Approximate values from a learned model for known or invented materials.

Calculations on a Rb2WO2F4(017) slab in P21/m with ML-r2SCAN yield a predicted E_gap at the surface of 4.07 eV.
Calculations on a KCu2(WO4)2(OH)2(20-1) slab in C2/m with ML-r2SCAN yield a predicted E_gap at the surface of 0.74 eV.
Calculations on the (010) surface of Ra2Y3Bi7O17 in Pnma with ML-r2SCAN yield a predicted E_gap at the surface of 2.11 eV.
With ML-r2SCAN+U, we obtain for a ZnFeF5(001) slab in C2/c a predicted E_gap at the surface of 2.94 eV.
Calculations on a Mo2WO6(001) slab in P42/mnm with ML-r2SCAN+U yield a predicted E_gap at the surface of 1.23 eV.
With ML-r2SCAN, we obtain for the (10-10) surface of LuAgSO in P63/m a predicted E_gap at the surface of 1.49 eV.
Calculations on a Cr2WO6(101) slab in P42/mnm with ML-r2SCAN yield a predicted E_gap at the surface of 1.20 eV.
Calculations on a Li16Nb2ON8(10-14) slab in R-3 with ML-r2SCAN yield a predicted E_gap at the surface of 1.96 eV.